Estimates for ideal, clean interfaces

According to ML-r²SCAN+rVV10, a film of HoRh(110) [Pm3̄m] on dysprosium dihydride (110) [Fm3̄m] has a W_sep of 1.63 J/m². At the ML-r²SCAN+rVV10 level, Im-3m Na(110) on I41/amd ZrSiO4(110) (remark: this method failed a lab check: work of separation) shows a W_sep of 0.67 J/m². According to ML-r²SCAN+rVV10, a film of platinum monogermanide (001) [Pnma] on tungsten disilicide (001) [I4/mmm] has a W_sep of 2.61 J/m². According to ML-r²SCAN+rVV10, a film of thulium(101̄0) [P6₃/mmc] on nickel carbide (112̄3) [R3̄c] has a W_sep of 4.4 J/m². According to ML-r²SCAN+rVV10, a film of beryllium(101̄0) [P6₃/mmc] on molybdenum disulfide (0001) [R3m] (remark: this method failed a lab check: work of separation) has a W_sep of 0.45 J/m². According to ML-r²SCAN+rVV10, Cmc21 WP2(111) on Fm-3m Co(100) has a W_sep of 3.35 J/m². At the ML-r²SCAN+rVV10 level, Pm-3m TbHg(100) on P-43m Cu3TaTe4(100) (remark: this method failed a lab check: work of separation) shows a W_sep of 1.92 J/m². According to ML-r²SCAN+rVV10, a film of iridium(100) [Fm3̄m] on Pd₂₀Te₇(011̄2) [R3̄] has a W_sep of 3.71 J/m². According to ML-r²SCAN+rVV10, a film of titanium carbide (100) [Fm3̄m] on calcium oxide (100) [Fm3̄m] (remark: this method failed a lab check: work of separation) has a W_sep of 0.69 J/m². At the ML-r²SCAN+rVV10 level, a film of Ti₈Se₃(001) [C2/m] on nickel antimonide (0001) [P6₃/mmc] shows a W_sep of 3.35 J/m². At the ML-r²SCAN+rVV10 level, a film of Nb₃Au(100) [Pm3̄n] on indium(101) [I4/mmm] shows a W_sep of 2.75 J/m². According to ML-r²SCAN+rVV10, a film of scandium monotelluride (101̄0) [P6₃/mmc] on BaCu₂S₂(101) [Pnma] (remark: this method failed a lab check: work of separation) has a W_sep of 1.09 J/m².